Machine-learning estimates, not calculations

ML-r2SCAN predicts that mobile interstitial Hf carrying total charge +1 in germanium has a diffusion barrier of 1.84 eV.

ML-estimated r2SCAN predicts that Te migration by the interstitial mechanism in In2O3 in Ia-3 (bixbyite, charge +4) has a migration barrier of 1.8 eV.

ML-r2SCAN predicts that Sn hopping via vacancies in ZnSe in F-43m (zinc-blende, on Zn's site, paired with a vacancy of Zn, charge 0) has a migration enthalpy of 1.64 eV.

ML-HSE06 predicts that Al atom at an interstitial site carrying total charge -1 in hafnon, HfSiO4 has a migration enthalpy of 1.03 eV.

ML-r2SCAN predicts that Cu_i [-1] in SiGe in F-43m (ordered zinc-blende) has an energy barrier for diffusion (excluding formation) of 0.65 eV.

ML-predicted r2SCAN predicts that diffusing Fe interstitials, q = +3 in bixbyite Sc2O3 has a migration barrier of 1.53 eV.

ML-r2SCAN gives the Br interstitial carrying total charge +3 in HfO2 in P21/c (monoclinic) a migration barrier of 2.27 eV.

surrogate r2SCAN predicts that Cr in interstitial configuration, q = +2 in 4H-SiC has a migration barrier of 3.12 eV.

ML-estimated r2SCAN gives H_i [-1] in tetragonal SrTiO3 a diffusion barrier of 0.86 eV.

surrogate HSE06 predicts that Ge migration by the interstitial mechanism in GaSb in F-43m (zinc-blende, charge +2) has a migration barrier of 1.19 eV.

surrogate HSE06 gives Se migration by the vacancy mechanism in AlAs in F-43m (zinc-blende, on As's site, paired with a vacancy of As, charge -2) a migration barrier of 2.94 eV.

estimated r2SCAN predicts that Ta_Si–V_Si pair [-1] in silicon has a migration enthalpy of 2.15 eV.

estimated r2SCAN gives vanadium interstitial migration in calcium difluoride in Fm-3m (fluorite-type, +5 charge state) a migration barrier of 2.38 eV.

ML-HSE06 predicts that Li migration by the vacancy mechanism in GaP in F-43m (zinc-blende, on Ga's site, paired with a vacancy of Ga, charge -5) has a migration energy of 1.85 eV.

surrogate HSE06 gives migration of interstitial germanium in ZrO2 in P42/nmc (tetragonal, charge 0) a migration barrier of 1.35 eV.

ML-predicted HSE06 predicts that Sc_int in the +3 charge state in InGaZnO4 in P2/m (ordered crystalline) has a migration enthalpy of 1.36 eV.

ML-estimated r2SCAN predicts that mobile interstitial Ar, q = 0 in CdTe in F-43m (zinc-blende) has a migration barrier of 0.74 eV.

estimated HSE06 predicts that interstitially diffusing Ga in the +1 charge state in LaAlO3 (rhombohedral) has a kinetic barrier to long-range diffusion of 1.17 eV.

ML-predicted r2SCAN predicts that Cd migration by the interstitial mechanism in WSe2 in P63/mmc (bulk 2H, charge +2) has an energy barrier for diffusion (excluding formation) of 0.82 eV.

ML-HSE06 predicts that La(i) carrying total charge +3 in rhombohedral LiTaO3 has a migration barrier of 3.05 eV.

ML-predicted HSE06 predicts that Sn_i(0) in TiO2 (rutile) has an activation energy for migration of 1.19 eV.

ML-HSE06 predicts that interstitially diffusing In with charge +3 in zinc-blende ZnTe has a migration barrier of 1.22 eV.

ML-estimated r2SCAN predicts that interstitial As [+5] in GaN (wurtzite) has a migration barrier of 2 eV.

surrogate r2SCAN gives diffusing Pt interstitials, q = +2 in cubic BN a long-range migration barrier of 2.31 eV.

estimated r2SCAN gives the interstitial Be atom carrying total charge 0 in ZnS (zinc-blende) a migration energy of 0.88 eV.

surrogate r2SCAN gives the interstitial Mn atom [0] in α-Al2O3 a migration barrier of 2.42 eV.

ML-estimated r2SCAN gives vacancy-mediated O_Ir (V_Ir partner) in Ir in Fm-3m (fcc) a hopping barrier for long-range diffusion of 1.7 eV.

surrogate HSE06 gives the C interstitial in the +2 charge state in GeO2 in P3121 (α-quartz) a long-range migration barrier of 1.32 eV.

surrogate HSE06 predicts that interstitial Ru atoms, q = +2 in ZnO (wurtzite) has a migration barrier of 1.4 eV.